Predictions of a model fitted to DFT for known or invented materials:

Calculations on monoclinic P2S2O9 (No. 9) with ML-DFT-r2SCAN yield an electronic polarizability volume of 14.8 Å³ per formula unit.
Calculations on tetragonal SrS2 (No. 140) with ML-DFT-HSE06 yield an electronic polarizability volume of 9.7 Å³ per formula unit.
With ML-DFT-r2SCAN, we obtain for Ba4NaTaGa3N8 (P-1) an electronic polarizability volume of 40.7 Å³ per formula unit.
With ML-r2SCAN and r2SCAN+rVV10, we obtain for hexagonal Sr4OCl6 (No. 186) an electronic polarizability volume of 26.2 Å³ per formula unit.
Calculations on monoclinic KGaP4O12 (No. 12) with ML-DFT-HSE06 yield an electronic polarizability volume of 18.4 Å³ per formula unit.
Calculations on Ag3AsS4 (Pmn21) with ML-r2SCAN and r2SCAN+rVV10 yield an electronic polarizability volume of 29.2 Å³ per formula unit.
With ML-DFT-HSE06, we obtain for orthorhombic CsPOS2 (No. 52) an electronic polarizability volume of 14.3 Å³ per formula unit.
Calculations on SrAl2SeO6 (P-1) with ML-DFT-r2SCAN yield an electronic polarizability volume of 12.8 Å³ per formula unit.
With ML-DFT-HSE06, we obtain for cubic Sr2In2O5 (No. 199) an electronic polarizability volume of 15.9 Å³ per formula unit.
Calculations on rhombohedral AcAu3F12 (No. 167) with ML-DFT-HSE06 yield an electronic polarizability volume of 21.2 Å³ per formula unit.
With ML-DFT-r2SCAN, we obtain for Na15Ta3Rh2O20 (C2) an electronic polarizability volume of 48.9 Å³ per formula unit.
With ML-DFT-HSE06, we obtain for trigonal BaCaSiO4 (No. 143) an electronic polarizability volume of 10.1 Å³ per formula unit.
Calculations on orthorhombic Ag2HgGeS4 (No. 33) with ML-DFT-r2SCAN yield an electronic polarizability volume of 30.3 Å³ per formula unit.
Calculations on cubic CsNa2Sb (No. 225) with ML-r2SCAN and r2SCAN+rVV10 yield an electronic polarizability volume of 19.8 Å³ per formula unit.
With ML-r2SCAN and r2SCAN+rVV10, we obtain for triclinic Rb2SiTeP3Au2S3 (No. 1) an electronic polarizability volume of 45.1 Å³ per formula unit.
With ML-DFT-HSE06, we obtain for orthorhombic Ba2Y2O5 (No. 62) an electronic polarizability volume of 18.2 Å³ per formula unit.
With ML-DFT-HSE06, we obtain for cubic Hf7Mn16WO48 (No. 197) an electronic polarizability volume of 54.0 Å³ per formula unit.
Calculations on tetragonal LaAg2BiO2S2 (No. 99) with ML-DFT-HSE06 yield an electronic polarizability volume of 23.8 Å³ per formula unit.
Calculations on orthorhombic PuO2Br (No. 63) with ML-DFT-HSE06 yield an electronic polarizability volume of 10.8 Å³ per formula unit.
With ML-DFT-HSE06, we obtain for orthorhombic La2NBr3 (No. 72) an electronic polarizability volume of 21.0 Å³ per formula unit.
Calculations on tetragonal Fr5AgO2Te (No. 123) with ML-r2SCAN and r2SCAN+rVV10 yield an electronic polarizability volume of 40.2 Å³ per formula unit.
With ML-DFT-HSE06, we obtain for orthorhombic CsB3O5 (No. 19) an electronic polarizability volume of 9.4 Å³ per formula unit.
Calculations on Cd4Al6O12Se (I-43m) with ML-DFT-r2SCAN yield an electronic polarizability volume of 34.5 Å³ per formula unit.
With ML-DFT-r2SCAN, we obtain for triclinic Tc2B2Se3O4 (No. 2) an electronic polarizability volume of 27.2 Å³ per formula unit.
With ML-DFT-r2SCAN, we obtain for cubic Zn4Al6O12S (No. 217) an electronic polarizability volume of 28.8 Å³ per formula unit.
With ML-DFT-HSE06, we obtain for monoclinic Ag2Al2O7 (No. 12) an electronic polarizability volume of 17.7 Å³ per formula unit.
With ML-DFT-HSE06, we obtain for orthorhombic NdGaO3 (No. 74) an electronic polarizability volume of 7.2 Å³ per formula unit.
With ML-DFT-HSE06, we obtain for tetragonal SnAgF4 (No. 140) an electronic polarizability volume of 8.6 Å³ per formula unit.
With ML-DFT-r2SCAN, we obtain for NaCo5W3Se6S8 (C2) an electronic polarizability volume of 74 Å³ per formula unit.
Calculations on triclinic C10H16CdN2O4Mo4 (No. 2) with ML-DFT-HSE06 yield an electronic polarizability volume of 46.6 Å³ per formula unit.
With ML-DFT-HSE06, we obtain for orthorhombic Ir2W4Se2S11 (No. 26) an electronic polarizability volume of 70 Å³ per formula unit.
Calculations on rhombohedral Sr2NCl (No. 166) with ML-DFT-HSE06 yield an electronic polarizability volume of 10.9 Å³ per formula unit.